Machine-learning estimates, not calculations

surrogate r²SCAN+rVV10 run on cubic ScS(100)/orthorhombic SiSe2(110) (remark: this method failed a lab check: work of separation) finished: separation work = 0.31 J m⁻²
surrogate r²SCAN+rVV10 run on cubic BeSe(110)/orthorhombic ZnSiN2(010) finished: separation work = 0.78 J m⁻²
surrogate r²SCAN+rVV10 run on hexagonal La(0001)/cubic KBr(110) (remark: this method failed a lab check: work of separation) finished: separation work = 0.5 J m⁻²
surrogate r²SCAN+rVV10 run on rhombohedral AlF3(10-14)/cubic InAs(110) finished: separation work = 0.54 J m⁻²
surrogate r²SCAN+rVV10 run on Fm-3m TaC(100) on Fd-3m Ge(100) (remark: this method failed a lab check: work of separation) finished: separation work = 1.39 J m⁻²
surrogate r²SCAN+rVV10 run on Fm-3m Pt(110) on P42/mnm NiF2(100) (remark: this method failed a lab check: work of separation) finished: separation work = 0.74 J m⁻²
surrogate r²SCAN+rVV10 run on cubic LaRh2(110)/orthorhombic Ru2Si(010) finished: separation work = 3.73 J m⁻²
surrogate r²SCAN+rVV10 run on cubic KH(110)/orthorhombic PrScO3(001) finished: separation work = 0.93 J m⁻²
surrogate r²SCAN+rVV10 run on cubic ScPt3(100)/tetragonal AlInAs2(001) [zincblende (100)] (remark: this method failed a lab check: work of separation) finished: separation work = 2.21 J m⁻²
surrogate r²SCAN+rVV10 run on tetragonal YSi2(101)/tetragonal Hf3Ge2(111) finished: separation work = 3.24 J m⁻²
surrogate r²SCAN+rVV10 run on cubic Ir(111)/tetragonal BaWO4(101) (remark: this method failed a lab check: work of separation) finished: separation work = 0.65 J m⁻²
surrogate r²SCAN+rVV10 run on In(101) on YAlO3(001) (orthorhombic perovskite structure) (remark: this method failed a lab check: a work of adhesion's change between two substrates) finished: ideal work of separation (W_sep) = 0.77 J m⁻²
surrogate r²SCAN+rVV10 run on Au(001) on CaZrO3(001) (orthorhombic perovskite structure) (remark: this method failed a lab check: a work of adhesion's change between two substrates) finished: ideal work of separation (W_sep) = 0.94 J m⁻²
surrogate r²SCAN+rVV10 run on P6/mmm ScB2(0001) on P63/mmc ZrNi3(0001) finished: separation work = 5.75 J m⁻²
surrogate r²SCAN+rVV10 run on Ta(110)/CrB-structured NbB(111) stack (remark: this method has passed no lab check, and failed one on pairs that react) finished: ideal work of separation (W_sep) = 5.05 J m⁻²
surrogate r²SCAN+rVV10 run on hexagonal Tm(10-10)/trigonal BaMg2As2(10-11) (remark: this method failed a lab check: work of separation) finished: separation work = 1.36 J m⁻²
surrogate r²SCAN+rVV10 run on tetragonal CoSn2(110)/tetragonal NbBO4(110) (remark: this method failed a lab check: work of separation) finished: separation work = 0.96 J m⁻²
surrogate r²SCAN+rVV10 run on tetragonal Ni3P(101)/tetragonal Sn(100) finished: separation work = 2.27 J m⁻²
surrogate r²SCAN+rVV10 run on Fm-3m Fe3Al(100) on Fm-3m Pt(111) finished: separation work = 5.01 J m⁻²
surrogate r²SCAN+rVV10 run on rhombohedral AlF3(0001)/tetragonal CdAs2(100) finished: separation work = 0.79 J m⁻²
surrogate r²SCAN+rVV10 run on cubic TbAs(100)/cubic YSe(100) finished: separation work = 1.46 J m⁻²
surrogate r²SCAN+rVV10 run on trigonal PtSe2(0001)/trigonal CaCd2As2(0001) (remark: this method failed a lab check: work of separation) finished: separation work = 0.49 J m⁻²
surrogate r²SCAN+rVV10 run on Fm-3m ZrC(100) on I41/amd HfSiO4(110) (remark: this method failed a lab check: work of separation) finished: separation work = 0.69 J m⁻²
surrogate r²SCAN+rVV10 run on tetragonal YSi2(103)/tetragonal NbP(103) finished: separation work = 2.01 J m⁻²